Estimates, from a fitted model

Columns: ML-estimated total thermal conductivity [W/(m K)]; ML-estimated Young modulus [GPa]; ML-estimated point of fusion [K]; ML-estimated energy of formation [eV/at.]
LiY0.64Lu0.36F4 = 4.29 94 1129 -4.05